crystal & symmetry & functional & result \\
\hline
SAg4Zn6 & P-6m2 & ML-r2SCAN meta-GGA & plasma frequency 5.52 eV \\
Mg2Pt3Cu5 & C2/c & ML-r2SCAN meta-GGA & plasma frequency 4.98 eV \\
BaCo2PdGa4 & R-3m & ML-r2SCAN meta-GGA & plasma frequency 3.40 eV \\
Ba2Al4Sn2Ga & I4/mmm & ML-r2SCAN meta-GGA & plasma frequency 3.74 eV \\
BaIr2Ga2 & P4/nmm & ML-r2SCAN meta-GGA & plasma frequency 3.43 eV \\
Hf2TaC3 & I-42m & ML-r2SCAN meta-GGA & plasma frequency 5.55 eV \\
Sr13Sc7Ga28Ag5 & Cmcm & ML-r2SCAN meta-GGA & plasma frequency 1.82 eV \\
ZrV2Ru5B2 & P4/mbm & ML-r2SCAN meta-GGA & plasma frequency 2.50 eV \\
NbBi5Zn2 & I4/mmm & ML-r2SCAN meta-GGA & plasma frequency 4.29 eV \\
Zr3Rh2Pd & Amm2 & ML-r2SCAN meta-GGA & plasma frequency 3.48 eV \\
Ir9ZnAu2 & P4/mmm & ML-r2SCAN meta-GGA & plasma frequency 5.24 eV \\
Sc3IrSe2 & Fddd & ML-r2SCAN+rVV10 & plasma frequency 1.95 eV \\
Mg15Zr5Nb12Ga8 & P4/mmm & ML-r2SCAN meta-GGA & plasma frequency 2.78 eV \\
Mo3IrC2 & P-6m2 & ML-r2SCAN meta-GGA & plasma frequency 4.98 eV \\
Zn27Cu9Ni8Ag4 & P-31m & ML-r2SCAN meta-GGA & plasma frequency 5.58 eV \\
Fe15Pt40Bi & P1 & ML-r2SCAN meta-GGA & plasma frequency 2.89 eV \\
Al4SiGeAu16 & I4mm & ML-r2SCAN meta-GGA & plasma frequency 5.02 eV \\
Be4Al2Zn2CrAg & P3m1 & ML-r2SCAN meta-GGA & plasma frequency 4.04 eV \\
Ta3Ni4B2 & Cmcm & ML-r2SCAN, from the Fermi surface & mean plasma frequency 2.75 eV \\
HfNi2Si2 & I4/mmm & ML-r2SCAN meta-GGA & plasma frequency 5.30 eV \\
MgTiCu3Pd3I2 & Cmcm & ML-r2SCAN meta-GGA & plasma frequency 2.61 eV \\
Au2HgIn & Pmmn & ML-r2SCAN meta-GGA & plasma frequency 7.45 eV \\
Mn2Se3 & I41/amd & ML-r2SCAN+rVV10 & plasma frequency 2.20 eV \\
BaMg2AgRh4 & R-3m & ML-r2SCAN meta-GGA & plasma frequency 3.38 eV \\
SrCoZn2Ga & P4/mmm & ML-r2SCAN meta-GGA & plasma frequency 2.31 eV \\
MgPd3Te2 & C2/m & ML-r2SCAN meta-GGA & plasma frequency 2.97 eV \\
ZrZn9Cu2Pd6 & Pmma & ML-r2SCAN meta-GGA & plasma frequency 4.27 eV \\
Ti2Nb3Mo4 & I4/mcm & ML-r2SCAN meta-GGA & plasma frequency 5.56 eV \\
YTa3O7 & P-3m1 & ML-r2SCAN+rVV10 & plasma frequency 1.44 eV \\
Rb2Bi3 & Fmmm & ML-r2SCAN+rVV10 & plasma frequency 2.73 eV \\
LaIn5 & Cmcm & ML-r2SCAN, from the Fermi surface & mean plasma frequency 4.44 eV \\
ZrFe4P12 & Im-3 & ML-r2SCAN meta-GGA & plasma frequency 1.06 eV \\